Formula, Symmetry, System, Functional, Surface energy [J/m²]
(331) Sc2AsAl surface, "Fm-3m, cubic", -, ML-r2SCAN, 0.89
(211) GdIr4O4 surface, "P4_2/nmc, tetragonal", -, ML-r2SCAN, 1.35
(150) Ni3OCl2 surface, "Immm, orthorhombic", -, ML-r2SCAN, 0.37
Y6As2PTe3, C2/m, (010) surface, ML-r²SCAN+rVV10, 0.89
(213) H3Ga3N4 surface, "I-42m, tetragonal", -, ML-r2SCAN, 1.28
(0001) Ni3Te2 surface, "R32, rhombohedral", -, ML-r²SCAN+rVV10, 0.63
(11-23) ScCo3Ni3Pd2Au surface, "P6_3/mmc, hexagonal", -, ML-r2SCAN, 1.85
(11-23) CaMgSe2 surface, "R-3m, rhombohedral", -, ML-r²SCAN+rVV10, 0.61
(111) CaTi3NbAlC6 surface, "C2/m, monoclinic", -, ML-r²SCAN+rVV10, 1.59
Ag3Y8Ga, C2, (001) surface, ML-PBEsol, 1.15
Zn11Sn3Zr4Bi2Te10, P3m1, (10-10) surface, ML-r²SCAN+rVV10, 0.69
(110) HfTa2Ni3Ge3 surface, "I4/mmm, tetragonal", -, ML-r2SCAN, 2.11
(001) AgV2Se6 surface, "P-1, triclinic", -, ML-r2SCAN, 0.12
(100) SrMg2Ag2 surface, "I4/mmm, tetragonal", -, ML-r2SCAN, 0.77
AlMo4Se8, F-43m, (100) surface, ML-r2SCAN, 0.36
(01-12) CaZr2Zn3Pd3 surface, "P-3m1, trigonal", -, ML-PBEsol, 1.33
(001) YPdScSe3 surface, "Cmcm, orthorhombic", -, ML-r2SCAN, 0.56
(103) ZrBi2Pb5Se10 surface, "Pnma, orthorhombic", -, ML-r2SCAN, 0.28
Hf3O2, R-3, (10-11) surface, ML-r2SCAN, 1.85
(111) Tb2Br3 surface, "C2/m, monoclinic", -, ML-r²SCAN+rVV10, 0.28
Sr5PdAu2, I4/mcm, (101) surface, ML-r²SCAN+rVV10, 0.61
(100) CaLu2S4 surface, "Pnma, orthorhombic", -, ML-r²SCAN+rVV10, 0.82
(010) ZrAs2O7 surface, "Pnnm, orthorhombic", -, ML-r2SCAN, 0.65
SrFe5, Pnma, (100) surface, ML-r2SCAN, 1.18